Machine-learning estimates, not calculations

R-3m Pt3Te4(0001) on Fm-3m Rb2S(111) was studied in estimated r2SCAN+rVV10 (remark: this method failed a lab check: work of separation), where its work of separation (WoS) equals 0.27 J m-2. Within estimated r2SCAN+rVV10, spinel ZnCr2O4(100) with a defect chalcopyrite ZnAl2Te4(100) overlayer is found to have a work of separation (WoS) of 1.72 J m-2. Pm-3n Nb3Sn(110) on P4/mbm RbAlF4(001) was studied in estimated r2SCAN+rVV10 (remark: this method failed a lab check: work of separation), where its work of separation (WoS) equals 0.21 J m-2. Within estimated r2SCAN+rVV10, cubic KMgF3(100) with a cubic ScPd3(100) overlayer (remark: this method failed a lab check: work of separation) is found to have a work of separation (WoS) of 1.05 J m-2. cubic SrTiO3(100) with a cubic NaF(100) overlayer was studied in estimated r2SCAN+rVV10, where its work of separation (WoS) equals 0.72 J m-2. tetragonal Ba2SnO4(001) with a tetragonal Ba2CaWO6(110) overlayer was studied in estimated r2SCAN+rVV10, where its work of separation (WoS) equals 2.12 J m-2. Within estimated r2SCAN+rVV10, cubic Co2MnGa(110) with a trigonal Zr5Te6(10-11) overlayer is found to have a work of separation (WoS) of 1.68 J m-2. orthorhombic PdS2(001) with a cubic Nb3Sn(110) overlayer was studied in estimated r2SCAN+rVV10 (remark: this method failed a lab check: work of separation), where its work of separation (WoS) equals 3.79 J m-2. Cmc21 Si2N2O(010) on R-3c Fe2O3(0001) was studied in estimated r2SCAN+rVV10, where its work of separation (WoS) equals 2.48 J m-2. Within estimated r2SCAN+rVV10, rhombohedral Cs2O(0001) with a tetragonal Ga2Te5(100) overlayer is found to have a work of separation (WoS) of 0.38 J m-2. PbFCl-type BaHCl(001) with a cubic ScAl3(100) overlayer was studied in estimated r2SCAN+rVV10 (remark: this method failed a lab check: work of separation), where its work of separation (WoS) equals 0.31 J m-2. δ-ZnCl2(100) with a cubic BaF2(110) overlayer was studied in estimated r2SCAN+rVV10, where its work of separation (WoS) equals 0.58 J m-2. tetragonal NbTe4(111) with a hexagonal Be(10-11) overlayer was studied in estimated r2SCAN+rVV10, where its work of separation (WoS) equals 1.22 J m-2. Within estimated r2SCAN+rVV10, cubic InP(111)A with a tetragonal FeNi(101) overlayer (remark: this method failed a lab check: work of separation) is found to have a work of separation (WoS) of 2.23 J m-2. Within estimated r2SCAN+rVV10, tetragonal SnO(001) with a cubic LuRh2(100) overlayer (remark: this method failed a lab check: work of separation) is found to have a work of separation (WoS) of 1.95 J m-2. Within estimated r2SCAN+rVV10, trigonal InSiTe3(0001) with a trigonal MgCl2(0001) overlayer is found to have a work of separation (WoS) of 0.19 J m-2. Within estimated r2SCAN+rVV10, trigonal CuScS2(11-20) with a cubic CoSi(100) overlayer (remark: this method failed a lab check: work of separation) is found to have a work of separation (WoS) of 1.78 J m-2. Pm-3m TbHg(110) on Pnma YF3(010) was studied in estimated r2SCAN+rVV10 (remark: this method failed a lab check: work of separation), where its work of separation (WoS) equals 0.69 J m-2. β′-NbRu(110) with a tetragonal Hf2Ge(101) overlayer was studied in estimated r2SCAN+rVV10, where its work of separation (WoS) equals 4.49 J m-2. Within estimated r2SCAN+rVV10, Pm-3m FeCo(110) on Fm-3m Pt(100) is found to have a work of separation (WoS) of 4.9 J m-2. trigonal Se(10-10) with a cubic NaCl(110) overlayer was studied in estimated r2SCAN+rVV10, where its work of separation (WoS) equals 0.2 J m-2. Within estimated r2SCAN+rVV10, half-Heusler TaRuSb(100) with an orthorhombic Pd2B(010) overlayer (remark: this method failed a lab check: work of separation) is found to have a work of separation (WoS) of 2.62 J m-2. Within estimated r2SCAN+rVV10, cubic HfPdSn(110) with a hexagonal WC(10-10) overlayer (remark: this method failed a lab check: work of separation) is found to have a work of separation (WoS) of 3.47 J m-2. orthorhombic Au2O3(110) with a cubic Fe(100) overlayer was studied in estimated r2SCAN+rVV10 (remark: this method failed a lab check: work of separation), where its work of separation (WoS) equals 4.62 J m-2.